GaLaLiN4Nb [P3_1]
functional: ML-G0W0 with spin-orbit coupling
predicted band gap: 3.76 eV

Rb2MoO3S [C2/m]
functional: ML-GW (G0W0 from r2SCAN)
predicted band gap: 5.57 eV

Al6Ga5P10Sb [P-42_1m]
functional: ML-DD-RSH-CAM with spin-orbit coupling
predicted band gap: 1.76 eV

La2Pt2Ge [C2/c]
functional: ML-HSE
predicted band gap: 0.00 eV

C17H12BrNO [P-1]
functional: ML-HSE
predicted band gap: 3.28 eV

Hf2O7Tm2 [Fd-3m]
functional: ML-HSE
remark: 4f levels left out
predicted band gap: 4.61 eV

AcInTe2 [I4_1/amd]
functional: ML-QSGW
predicted band gap: 1.42 eV

C8H12CaN2O8 [P2_1/c]
functional: ML-HSE
predicted band gap: 5.79 eV